Estimates, from a fitted model

Columns: ML-estimated total thermal conductivity [W/(m K)]; ML-estimated coefficient of linear thermal expansion [10⁻⁶/K]; ML-estimated Debye temperature [K]
BaFeS$_5$: 1.51 15 251
InSbS$_3$ [Pnma, #62]: 0.96 14 221
Cs$_7$CoPbI$_{11}$: 0.384 36 103
HfCo$_{0.95}$Pt$_{0.05}$Sb: 10.1 8 339
Ti$_{0.1}$Ge$_{0.9}$O$_2$ [P3$_2$21, #154]: 4.75 7.3 391
RhNiO: 32.9 11 399
K$_{0.0272}$Cu$_{0.6528}$Ag$_{0.3}$InTe$_2$: 1.43 9 179
InSiS$_3$: 1.61 12 248